Machine-learning estimates, not calculations

{"compound": "I4/m Ba2CaWO6(110) grown on Im-3 IrP3(100)", "method": "surrogate r2SCAN+rVV10", "work of separation [J/m²]": 1.38}